Neural-network predictions for possibly hypothetical materials (not calculations).

CsPbSe (C2221) by ML-r2SCAN => electronic permittivity by r2SCAN 6.64